Machine-learning estimates, not calculations

ML-estimated HSE06 run on 4H-carborundum (space group No. 186), nitrogen replacing carbon paired with gold replacing carbon (remark: shallow levels aren't counted) finished: transition level above valence band (-1/-2) = 2.63 eV
ML-predicted HSE06 run on monoclinic hafnium(IV) oxide (space group No. 14), hafnium-site vacancy paired with aluminum replacing hafnium finished: binding energy (positive if they attract) (Al_Hf(-1) + v_Hf(0) → Al_Hf–v_Hf(-1)) = 0.77 eV
ML-predicted HSE06 run on alpha-Al2O3 (space group R-3c), Nb on Al's site next to Zr on Al's site finished: binding energy (positive if they attract) (between neutral defects) = 1.24 eV
ML-predicted HSE06 run on diamond cubic elemental silicon (space group No. 227), iron interstitial paired with a substitutional antimony dopant (remark: shallow levels aren't counted) finished: transition level above valence band (+2/+1) = 0.34 eV